Within ML-DFT (r2SCAN), Y2GaAg2Au9 (space group P2/m) is found to have a resistivity at 300 K of 20.8 μΩ cm.
orthorhombic Zn<sub>2</sub>CuTi (space group Cmcm, orthorhombic) was studied in ML-DFT (r2SCAN), where its resistivity at 300 K equals 34.7 μΩ cm.
Within ML-DFT (r2SCAN), monoclinic VTaP<sub>4</sub> (space group C2/m, monoclinic) is found to have a resistivity at 300 K of 41.7 μΩ cm.
Sr7Al13 (space group P-3m1) was studied in ML-DFT (r2SCAN), where its resistivity at 300 K equals 50 μΩ cm.
tetragonal Au<sub>4</sub>Cu<sub>3</sub>Ni (space group P4/mmm, tetragonal) was studied in ML-DFT-PBEsol, where its resistivity at 300 K equals 5.0 μΩ cm.
tetragonal InCd<sub>6</sub> (space group P4/mmm, tetragonal) was studied in ML-DFT-PBEsol, where its resistivity at 300 K equals 9.6 μΩ cm.
tetragonal NbAl<sub>3</sub> (niobium trialuminide) (space group I4/mmm, tetragonal) was studied in ML-DFT (r2SCAN), where its resistivity at 300 K equals 22.4 μΩ cm.
cubic Ni<sub>3</sub>Ge (space group Pm-3m, cubic) was studied in ML-DFT-PBEsol, where its resistivity at 300 K equals 39.0 μΩ cm.